Q: What does an ML model of a dielectric-dependent hybrid + SOC give for β-AlGaO3/β-Al1.5In0.5O3 on β-Al0.75Ga1.25O3(010) (remark: this method failed a lab check)?
A: The barrier height for holes going from the first layer to the second layer is 0.2 eV.

Q: What does an ML model of a dielectric-dependent hybrid + SOC give for the β-Ga₁.₅In₀.₅O₃/β-Al₀.₇₅In₀.₅Ga₀.₇₅O₃ heterojunction on a (001) β-AlGaO₃ substrate (remark: this method failed a lab check)?
A: The barrier height for holes going from the first layer to the second layer is 0.0 eV.